Learned estimates of DFT results.

[ML-r2SCAN] melt-quenched amorphous Hf–Ta–La–Sr–O (14.6 at.% Hf, 8.3 at.% Ta, 7.3 at.% La, 4.5 at.% Sr and 65.3 at.% O) (remark: a learned potential made the glass): static dielectric constant = 19
[ML-r2SCAN] melt-quenched amorphous Al–Mg–Si–O (28.7 at.% Al, 8.6 at.% Mg, 3.7 at.% Si and 59 at.% O) (remark: a learned potential made the glass): static dielectric constant = 8
[ML-r2SCAN] amorphous Bi45Zr41Ti14 oxide (remark: a learned potential made the glass): static dielectric constant = 26
[ML-r2SCAN] melt-quenched amorphous Ti–Si–B–Ge–O (10 at.% Ti, 10 at.% Si, 7.3 at.% B, 7.3 at.% Ge and 65.5 at.% O) (remark: a learned potential made the glass): static dielectric constant = 6.8
[ML-r2SCAN] melt-quenched amorphous Si–B–O–N (33.3 at.% Si, 2.9 at.% B, 49.8 at.% O and 14 at.% N) (remark: a learned potential made the glass): static dielectric constant = 4.6
[ML-r2SCAN] melt-quenched amorphous AsSe (atomic ratio As:Se = 17:83) (remark: a learned potential made the glass): static dielectric constant = 9
[ML-r2SCAN] melt-quenched amorphous Si–Ta–O (26.2 at.% Si, 6.1 at.% Ta and 67.7 at.% O) (remark: a learned potential made the glass): static dielectric constant = 5.3
[ML-r2SCAN] amorphous La68Ta32 oxide (remark: a learned potential made the glass): static dielectric constant = 23
[ML-r2SCAN] amorphous Si54Fe27Ca19 oxynitride with 46% N (remark: a learned potential made the glass): static dielectric constant = 10
[ML-r2SCAN] melt-quenched amorphous ZrOH (atomic ratio Zr:O:H = 72:9:19, mass density 2.279 g cm⁻³) (remark: a learned potential made the glass): static dielectric constant = 17
[ML-r2SCAN] melt-quenched amorphous Hf–Ti–Pb–O (19.5 at.% Hf, 8.3 at.% Ti, 8.3 at.% Pb and 63.9 at.% O) (remark: a learned potential made the glass): static dielectric constant = 22
[ML-r2SCAN] melt-quenched amorphous Te–Ge–Nb–Al–O (21.7 at.% Te, 6.3 at.% Ge, 2.7 at.% Nb, 2.7 at.% Al and 66.7 at.% O) (remark: a learned potential made the glass): static dielectric constant = 17
[ML-r2SCAN] amorphous Hf48Se31Te21 (remark: a learned potential made the glass): static dielectric constant = 19
[ML-r2SCAN] amorphous Ti35B26Fe20Si19 oxynitride with 25% N (remark: a learned potential made the glass): static dielectric constant = 13
[ML-r2SCAN] melt-quenched amorphous Ca–Y–La–O (40.4 at.% Ca, 5.8 at.% Y, 1.9 at.% La and 51.9 at.% O) (remark: a learned potential made the glass): static dielectric constant = 15
[ML-r2SCAN] melt-quenched amorphous Nb–Ba–O (21.4 at.% Nb, 12.6 at.% Ba and 66 at.% O) (remark: a learned potential made the glass): static dielectric constant = 16
[ML-r2SCAN] amorphous Ni65Fe26Sr9 oxide (remark: a learned potential made the glass): static dielectric constant = 13
[ML-r2SCAN] melt-quenched amorphous Si–Nb–Ge–O (14.1 at.% Si, 11.6 at.% Nb, 5.7 at.% Ge and 68.6 at.% O) (remark: a learned potential made the glass): static dielectric constant = 8
[ML-r2SCAN] melt-quenched amorphous Si–Al–O–N (23.6 at.% Si, 17.1 at.% Al, 32.7 at.% O and 26.7 at.% N) (remark: a learned potential made the glass): static dielectric constant = 8
[ML-r2SCAN] melt-quenched amorphous Sr–Ga–In–O (41 at.% Sr, 3.9 at.% Ga, 3.4 at.% In and 51.8 at.% O) (remark: a learned potential made the glass): static dielectric constant = 14
[ML-r2SCAN] amorphous Zn70Al30 oxide (remark: a learned potential made the glass): static dielectric constant = 11
[ML-r2SCAN] amorphous In56Hf44 oxynitride with 50% N (remark: a learned potential made the glass): static dielectric constant = 22
[ML-r2SCAN] amorphous Al49Ti17Ta17Si17 oxide (remark: a learned potential made the glass): static dielectric constant = 11
[ML-r2SCAN] melt-quenched amorphous TaB (atomic ratio Ta:B = 42:58, mass density 2.624 g cm⁻³) (remark: a learned potential made the glass): static dielectric constant = 17
[ML-r2SCAN] amorphous Si41P31Sr28 oxide (remark: a learned potential made the glass): static dielectric constant = 6.5
[ML-r2SCAN] melt-quenched amorphous Al–Zr–O (23 at.% Al, 14.1 at.% Zr and 62.8 at.% O) (remark: a learned potential made the glass): static dielectric constant = 14
[ML-r2SCAN] melt-quenched amorphous GeAsSe (atomic ratio Ge:As:Se = 30:11:59) (remark: a learned potential made the glass): static dielectric constant = 10
[ML-r2SCAN] melt-quenched amorphous Ti–B–O (24.9 at.% Ti, 10.2 at.% B and 65 at.% O) (remark: a learned potential made the glass): static dielectric constant = 20
[ML-r2SCAN] melt-quenched amorphous Zn–Ga–Si–O (31 at.% Zn, 7.6 at.% Ga, 6.3 at.% Si and 55.1 at.% O) (remark: a learned potential made the glass): static dielectric constant = 11
[ML-r2SCAN] melt-quenched amorphous Hf–Si–Al–Zr–O (21.9 at.% Hf, 5.5 at.% Si, 5.1 at.% Al, 1.7 at.% Zr and 65.8 at.% O) (remark: a learned potential made the glass): static dielectric constant = 15
[ML-r2SCAN] amorphous Mg26Si62Te12 (remark: a learned potential made the glass): static dielectric constant = 15
[ML-r2SCAN] melt-quenched amorphous Pb–Ti–Al–O (17.3 at.% Pb, 15.7 at.% Ti, 7.3 at.% Al and 59.7 at.% O) (remark: a learned potential made the glass): static dielectric constant = 21